crystal & space group & method & phonon contribution to the Helmholtz free energy (T = 50 K) [meV per atom] \\
\hline
Ga1 Se2 & No. 2 & ML-r2SCAN+rVV10 & 27.4 \\